Estimates, from a fitted model

Columns: ML-estimated energy gap [eV]; ML-estimated thermal conductivity [W/m·K]
BaYb₅Na₃O₁₀, 4.05, 2.62
Bi0.97In0.03SeI, 1.27, 0.66
CsTb₉(Be₂Se₉)₂, 1.97, 1.10
LaBiSTeO, 0.38, 1.16
EuH₁.₂F₀.₈, 2.17, 3.21
K0.7Cs0.3Cl, 8.24, 2.00
MgSnP₂, 1.92, 7.8
ZnCrO₄, 2.31, 3.52
Se₄Y₂Zn, 1.81, 2.14
CdHg₃Te₂Se₂, 0.26, 0.73
RbDy₃P₄Se₁₅, 1.93, 1.04
CoAg₂SnS₄, 1.52, 0.93
NiP₁.₇Si₀.₃, 0.79, 9.6
Ca5BaO6, 5.85, 5.1
TiSeO₅, 3.29, 3.21
ErScO₃, 5.87, 2.78